Estimates only: a machine-learned model predicted what each named method would give, and no value below is a calculation or measurement. Some random noise has been added.

The short answer is that the ML-HSE06 complex binding energy for neutral defects (positive if bound) for substitutional zinc complexed with a palladium interstitial defect in diamond-cubic Ge (Fd3̄m) is 1.7 eV.
[ML-HSE06] The binding energy (positive if they attract) (between neutral defects) for Re on Si's site next to interstitial Pd in diamond cubic Si (Fd-3m) is 2.2 eV.
We report the ML-HSE06 attachment energy (one extra neutral interstitial joining a neutral cluster, positive if bound) for an extra W atom between lattice sites trapped by a complex of one vacancy and three Si on adjoining lattice sites in diamond-cubic Ge (Fd$\bar{3}$m) as 4.3 eV.
Entry for Sn on Ge's site next to interstitial Ni in diamond-cubic Ge (Fd-3m): ML-HSE06 binding energy (positive if they attract) (between neutral defects) = 0.2 eV.
With the ML-HSE06 functional, the trapping energy (energy released when the neutral cluster binds one more neutral interstitial) for a single As4V defect in diamond-cubic Ge (Fd-3m) after capturing Nb at an interstitial site works out to about 1.8 eV.
ML-HSE06 puts the incremental binding energy (separate cluster and interstitial minus the combined complex, all neutral) for interstitial Cu held at a cluster of three Sb substituted next to a vacancy in diamond-cubic Ge (Fd-3m) at 2.2 eV.
Density functional theory with ML-HSE06 puts the E$_b$ (neutral pair from neutral constituents, positive if bound) for Cl$_{\mathrm{Ge}}$–H$_{\mathrm{i}}$ in diamond-cubic Ge at 2.1 eV.
Going by ML-HSE06, the pair binding energy (neutral pair from neutral constituents, energy released on pairing) for H replacing Si next to an interstitial O atom (H_Si–O_i) in zinc-blende SiGe (an ordered alloy) should be 1.2 eV.
Modelling Mn on Si's site next to Zn on Si's site in diamond cubic Si (Fd-3m) with ML-HSE06, one finds that the binding energy E_b for neutral defects (> 0 is attractive) is 0.80 eV.
Entry for substitutional Ru on the Ge site complexed with substitutional Cd on the Ge site in zinc-blende Si0.5Ge0.5 (atomically ordered alloy): ML-HSE06 binding energy (positive if they attract) (between neutral defects) = 0.36 eV.
